Estimated by a model fitted to DFT

Calculations on cubic CoAl (111) grown on tetragonal HfO2 (101) with ML-predicted r2SCAN+rVV10 (remark: this method failed a lab check: work of separation) yield a W_sep of 1.9 J m-2.